Surrogate-model predictions

[ML-predicted DFT (r2SCAN)] SnO2 (space group P42/mnm), Ba migration by the vacancy mechanism, rutile, on Sn's site, paired with a vacancy of Sn, charge -6: migration barrier = 3 eV
[surrogate hybrid DFT (HSE06)] baddeleyite-type hafnium oxide, interstitial O paired with a Co interstitial: binding energy (positive if they attract) (between neutral defects) = 3.4 eV
[estimated hybrid DFT (HSE06)] wurtzite gallium nitride (space group P6_3mc, hexagonal), interstitial Ga paired with a Cl interstitial: binding energy (positive if they attract) (Fermi level at the valence band's top) = -0.85 eV
[ML-estimated hybrid DFT (HSE06)] cuprous oxide (space group Pn-3m, cubic), interstitial Te diffusion, cuprite, charge state +4: migration barrier = 1.36 eV
[estimated hybrid DFT (HSE06)] diamond cubic silicon (space group Fd-3m, cubic), F interstitial paired with a Cr interstitial: binding energy (positive if they attract) (Cr_i(+1) + F_i(+1) → Cr_i–F_i(+2)) = -0.07 eV
[ML-estimated hybrid DFT (HSE06)] hexagonal lanthanum oxide (space group P-3m1, trigonal), Cu substitutional on La paired with a Be substitutional on La: binding energy (positive if they attract) (Be_La(-3) + Cu_La(-2) → Be_La–Cu_La(-5)) = -0.08 eV
[surrogate hybrid DFT (HSE06)] 2H-aluminum nitride, Mo substitutional on Al paired with a Hf substitutional on Al: binding energy (positive if they attract) (Hf_Al(+1) + Mo_Al(+2) → Hf_Al–Mo_Al(+3)) = -0.95 eV
[ML-estimated hybrid DFT (HSE06)] InGaZnO4 (space group P2/m), Be on In's site next to Na on Ga's site, an ordered alloy (remark: shallow levels aren't counted): transition level above valence band (-1/-2) = 1.36 eV
[ML-DFT (r2SCAN)] YOF (space group R-3m), Br migration by the interstitial mechanism, rhombohedral, charge -1: migration barrier = 1.24 eV
[ML-predicted DFT (r2SCAN)] zinc telluride (space group F-43m, cubic), interstitial Mo diffusion, zinc-blende, charge state 0: migration barrier = 0.98 eV
[ML-hybrid DFT (HSE06)] m-zirconia, S substitutional on O paired with an In substitutional on Zr (remark: shallow levels aren't counted): transition level above valence band (+1/-1) = 2.13 eV
[surrogate hybrid DFT (HSE06)] alpha-alumina, W substitutional on Al paired with a Ga substitutional on Al (remark: shallow levels aren't counted): transition level above valence band (-1/-2) = 7.2 eV
[ML-predicted DFT (r2SCAN)] germanium dioxide (space group P4_2/mnm, tetragonal), interstitial Br diffusion, rutile, charge state +1: migration barrier = 0.69 eV
[surrogate DFT (r2SCAN)] LiTaO3 (space group R3c), Sb migration by the interstitial mechanism, rhombohedral, charge -1: migration barrier = 0.74 eV
[ML-hybrid DFT (HSE06)] 2H-MoS2 (space group P63/mmc), La on Mo's site next to Sc on Mo's site (remark: shallow levels aren't counted): transition level above valence band (-2/-3) = 1.23 eV
[surrogate DFT (r2SCAN)] titanium dioxide (space group I4_1/amd, tetragonal), vacancy-assisted diffusion of substitutional F on O sites, anatase, charge state +3: migration barrier = 1.27 eV
[surrogate hybrid DFT (HSE06)] beta-silicon nitride, Mn interstitial paired with a Sc substitutional on Si: binding energy (positive if they attract) (Fermi level at the conduction band's bottom) = 0 eV
[ML-hybrid DFT (HSE06)] zinc-blende indium phosphide (space group F-43m, cubic), vanadium interstitial paired with a S substitutional on P (remark: shallow levels aren't counted): transition level above valence band (+1/0) = 1.21 eV
[estimated hybrid DFT (HSE06)] cubic diamond (carbon), O interstitial paired with a substitutional S impurity (remark: shallow levels aren't counted): transition level above valence band (+2/0) = 1.06 eV
[estimated hybrid DFT (HSE06)] bixbyite indium oxide, C substitutional on O paired with a Ba substitutional on In: binding energy (positive if they attract) (between neutral defects) = 3.1 eV
[ML-estimated hybrid DFT (HSE06)] h-boron nitride (space group P6_3/mmc, hexagonal), In substitutional on B paired with a Ga substitutional on B (remark: shallow levels aren't counted): transition level above valence band (0/-1) = 4.73 eV
[surrogate hybrid DFT (HSE06)] rhombohedral lanthanum aluminate (space group R-3c, rhombohedral), Na substitutional on La paired with a Cd substitutional on Al: binding energy (positive if they attract) (between neutral defects) = 0.87 eV
[ML-estimated hybrid DFT (HSE06)] antiferrodistortive strontium titanate, Cl interstitial paired with a Na substitutional on Sr: binding energy (positive if they attract) (Na_Sr(-1) + Cl_i(-1) → Na_Sr–Cl_i(-2)) = 0.15 eV
[ML-estimated hybrid DFT (HSE06)] beta-Ga2O3 (space group C2/m), As on O's site next to F on O's site (remark: shallow levels aren't counted): transition level below conduction band (+1/0) = 2.03 eV